Predictions of a model fitted to DFT for real and hypothetical materials.

Task: estimate the ML-HSE06 result for the MnMgSr2Sb2F2 (001) surface (space group P21/m) (from the bulk band edges).
Answer: IP 3.66 eV

Task: estimate the ML-r2SCAN result for the (010) surface of C2ON2 (space group Pbcn) (from the bulk band edges).
Answer: IP 8.56 eV

Task: estimate the ML-r2SCAN result for the Au2Nb2La2SrO10 (2-31) surface (space group P-1) (from the bulk band edges).
Answer: IP 5.35 eV

Q: What does ML-HSE06 give for the HfGaNaCl6 (0001) surface (space group P-31c) (from the bulk band edges)?
A: The IP is 7.01 eV.

Task: estimate the ML-r2SCAN+rVV10 result for the C9H6NiI6O2 (100) surface (space group C2/m) (from the bulk band edges).
Answer: IP 5.38 eV

Task: estimate the ML-HSE06 result for the niobium oxynitride (01-2) surface (space group P-1) (from the bulk band edges).
Answer: IP 7.24 eV

Task: estimate the ML-HSE06 result for the thulium vanadate (101) surface (space group I41/amd) (from the bulk band edges) (remark: 4f levels left out).
Answer: IP 7.00 eV

Q: What does ML-HSE06 give for the (001) surface of La2CoO4 (space group Cmce) (from the bulk band edges)?
A: The IP is 5.06 eV.

Task: estimate the ML-HSE06 result for the (001) surface of Rb2NaAsSe4 (space group P-1) (from the bulk band edges).
Answer: IP 4.96 eV

Task: estimate the ML-HSE06 result for the (100) surface of Ag2GaBO4 (space group P21/c) (from the bulk band edges).
Answer: IP 6.57 eV

Task: estimate the ML-HSE06 result for the SnGa2MgAs4 (203) surface (space group P1) (from the bulk band edges).
Answer: IP 5.34 eV

Q: What does ML-r2SCAN give for the (110) facet of ordoñezite (zinc antimonate) (from the bulk band edges)?
A: The IP is 8.41 eV.

Task: estimate the ML-r2SCAN result for the (311) surface of MnTe (space group Fm-3m) (from the bulk band edges).
Answer: IP 4.68 eV

Q: What does ML-HSE06 give for the CuMgSe2O8 (10-11) surface (space group P-3m1) (from the bulk band edges)?
A: The IP is 9.54 eV.

Q: What does ML-r2SCAN+rVV10 give for the As2Te2S (201) surface (space group C2/m) (from the bulk band edges)?
A: The IP is 5.03 eV.

Task: estimate the ML-r2SCAN result for the scandium nitride (011) surface (space group Immm) (from the bulk band edges).
Answer: IP 3.34 eV